We used a machine-learned model to estimate what the named method would give for every value below; these are not calculations or measurements. Some random noise has been added.

Surrogate HSE06 predicts the binding energy E_b for neutral defects (positive means attraction) for a complex of a Ru-on-Zn substitution and a Te vacancy defect in zinc telluride (F-43m) to be 0.64 eV.
In the surrogate HSE06 description of a single TeZn3V defect in Si (remark: all defects neutral), the total binding energy is 8.5 eV.
Going by surrogate r2SCAN+rVV10, the work of separation (relaxed separated slabs minus the joined interface, per unit area, with the impurity on its preferred side) for Sn(100) on YF3(001) (β-YF3 type) with fluorine impurities at 1.0e15 cm⁻² trapped beneath the film (remark: this method failed a lab check: a work of adhesion's change between two substrates) should be 0.83 J/m².
In this work, the defect-pair binding energy (all species neutral, positive for attraction) for single-layer WSe2 containing one titanium atom in place of a host W atom and a single Se vacancy as nearest neighbours at the surrogate HSE06 level is 0.8 eV.
Q: What is the surrogate HSE06 binding energy (positive if they attract) (between neutral defects) for the Sn_Ge–Be_Ge center in zinc-blende Si0.5Ge0.5 (No. 216, ordered arrangement of the alloy atoms)? A: 0.4 eV.
In surrogate r²SCAN, the dopant segregation energy (best interface site relative to the semiconductor interior, negative if the interface is preferred) associated with a substitutional phosphorus atom in the interfacial region of Sr (fcc)/Si(111) (remark: an idealized interface) is -1.7 eV.
In the case of Sb substituting for Ca neighboring Cl in an interstitial position in calcium difluoride (Fm-3m, No. 225), the binding energy (neutral pair from neutral constituents, isolated defects minus complex) from surrogate HSE06 is 6.46 eV.
The surrogate HSE06 number for the stepwise interstitial binding energy of the defect in diamond cubic Si (Fd-3m) made by adding the boron interstitial to the N4V cluster (remark: all defects neutral) is 3.7 eV.
For reference, the surrogate HSE06 binding energy for neutral defects (positive if bound) for the vacancy-Sr pair (V(Si)–Sr(Si)) in tetragonal hafnium orthosilicate (I41/amd, no. 141) is 0.5 eV.
In this work, the dopant segregation energy (positive if the dopant prefers the semiconductor interior to every interface site) for antimony substituting for Si at the junction of CoSi2 and SiGe(001) (remark: an idealized interface) at the surrogate r²SCAN level is -1.3 eV.
In this work, the work of separation (relaxed separated slabs minus the joined interface, per unit area, with the impurity on its preferred side) for an interface holding 8.6e14 atoms/cm² of oxygen between Sn(100) and B-terminated ScB2(11-21) (aluminium diboride type) (remark: not checked against measurements) at the surrogate r²SCAN level is 0.4 J/m².
The entry for Li on Ga's site next to interstitial Mo in β-Ga2O3 (C2/m) records the surrogate HSE06 binding energy for neutral defects (positive means attraction) as 6.50 eV.
For the selenium–oxygen complex (Se_Ge–O_i) in α-germanium, the surrogate HSE06 pairing energy for neutral defects (> 0 is attractive) is about 0.7 eV.
Density functional theory with surrogate HSE06 puts the association energy (positive = bound) for neutral defects for a W–As defect pair (W_{i}–As_{Si}) in diamond cubic Si (Fd-3m) at 0.3 eV.
Our surrogate r²SCAN estimate of the bulk-to-interface transfer energy (dopant energy at the best interface site minus that in the semiconductor) for the tin-on-Si substitution sitting between the amorphous Al2Ti2O7 film and the Si(001) surface (remark: an idealized interface; a learned potential made the glass) is about -0.1 eV.
The table lists the surrogate r²SCAN dopant segregation energy for the Mo_i defect at an interface site in the Cu/Si(111) stack (remark: an idealized interface) as -1.1 eV.
With surrogate r²SCAN, the interface segregation energy (lowest-energy interface site minus semiconductor bulk site) for germanium at a site normally held by Si at the junction of Sn and Si(111) (remark: an idealized interface) is 0.0 eV.
In the case of a pair made of substitutional iron and substitutional tellurium (Fe$_\text{Si}$–Te$_\text{Si}$) in silicon-I, the complex binding energy (energy released on pairing) for neutral defects from surrogate HSE06 is 2.1 eV.
